Task: estimate the ML-r²SCAN result for Ca2IrZn3 in P6_3/mmc, hexagonal.
Answer: modulus of elasticity in shear 33.9 GPa

Task: estimate the ML-HSE06 on a learned potential's paths result for Sr migration by the interstitial mechanism in SrTa4O11 in P6322 (charge: 2, path: the easiest).
Answer: migration barrier 2.02 eV

Q: What does ML-r²SCAN give for the SrAsSb3 (0 0 1) surface in Pnma, orthorhombic?
A: The vacuum work function is 4.04 eV.

Q: What does ML-r²SCAN with HSE06 band edges give for VSn2 on c-BN(110) (remark: this method failed a lab check)?
A: The Schottky barrier height for electrons is 2.59 eV.

Q: What does ML-r²SCAN+rVV10 give for Zr3MoAs6Se2 in P3m1, trigonal?
A: The modulus of elasticity in shear is 53 GPa.

Task: estimate the ML-r²SCAN+rVV10 with HSE06 band edges result for a KTbS2(10-11)/ferroelectric orthorhombic ZrO2(210) stack (remark: 4f levels left out).
Answer: valence band step from the substrate to the film 1.87 eV

Q: What does ML-HSE06 + spin-orbit coupling give for the In0.0625Al0.375Ga0.5625As/Hg0.125Zn0.6875Cd0.0625Mg0.125S0.9375Se0.0625 heterojunction, strained to Al0.0625Ga0.9375As (001) (remark: this method failed a lab check)?
A: The valence band step from the second layer to the first layer is 1.19 eV.

Task: estimate the ML-r²SCAN+U, with HSE06's ε∞ result for MgNi9O10 in P-1, triclinic.
Answer: ε_s 11.5